## C(OH)Cl in Pnma
ML-r²SCAN results
estimated energy band gap: 4.98 eV

## monoclinic LaAl2Cr2InGa2Se12 in C2/c
ML-r²SCAN results
estimated energy band gap: 0.85 eV

## P4/mmm NbIr(101) on R-3c Cr2O3(01-12)
ML-r2SCAN+rVV10 with HSE06 band edges results
remark: this method failed a lab check
barrier height Φ_Bn: 1.70 eV

## tetragonal Mg2ZrO4 in P4322, neutral Vac_O defect, O-rich growth conditions
ML-r²SCAN results
E_f: 6.96 eV